| compound | symmetry | system | functional | remark | change of the net moment by a vacancy [μB] |
|---|---|---|---|---|---|
| GdAl(BO3)2 | R-3 | point defect V_O[0] | ML-DFT-r2SCAN | - | -0.005 |
| RbZr2Se6 | Fd-3m | neutral Se vacancy | ML-DFT-r2SCAN | - | -0.010 |
| KAgMo2Se6 | P-62m | point defect V_Se[0] | ML-r2SCAN+rVV10 | - | -0.001 |
| CoMg4N5 | I4/m | point defect V_N[0] | ML-DFT-r2SCAN | - | 0.186 |
| Ca2PtO3 | Immm | point defect V_O[0] | ML-DFT-r2SCAN | - | 0.005 |
| Rb3Ba9Cd2Sb3Te10 | P-1 | point defect V_Te[0] | ML-r2SCAN+rVV10 | - | 0.000 |
| AgAsS3 | C2/c | neutral S vacancy | ML-DFT-r2SCAN | - | -0.002 |
| LiBeSiAgS4 | P4/nmm | point defect V_S[0] | ML-DFT-r2SCAN | - | -0.001 |
| WC | P-6m2 | point defect V_C[0] | ML-DFT-r2SCAN | - | 0.000 |
| Ga4SnS4 | Pa-3 | neutral S vacancy | ML-DFT-r2SCAN | - | -0.005 |
| AgTmO2 | Pna21 | neutral O vacancy | ML-DFT-r2SCAN | 4f moments left out | 0.003 |
| Cd9H34C9N2O8 | P-1 | point defect V_O[0] | ML-DFT-r2SCAN | - | -0.002 |
| RbCu2N3 | R-3m | point defect V_N[0] | ML-DFT-r2SCAN | - | 0.910 |
| Cd2NiAlPO3 | P4/nmm | point defect V_O[0] | ML-DFT-PBEsol | - | 0.005 |
| BaAuSn3 | I4mm | point defect V_Sn[0] | ML-DFT-r2SCAN | - | 0.001 |
| Ca2MoTeO8 | Pnc2 | neutral O vacancy | ML-DFT-r2SCAN | - | 0.001 |